Surrogate-model predictions for possibly hypothetical materials.

Compound & Functional & Remark & Result \\
\hline
Pb(001) on C(111) (diamond structure) & ML-r2SCAN+rVV10 with HSE06 band edges & - & n-type Schottky barrier 3.78 eV \\
junction between Si$_{0.40625}$Ge$_{0.59375}$ and Si$_{0.71875}$Ge$_{0.28125}$ on a (110) Si substrate & ML-HSE06 + SOC & this method failed a lab check & VBM of Si$_{0.40625}$Ge$_{0.59375}$ relative to Si$_{0.71875}$Ge$_{0.28125}$ 0.34 eV \\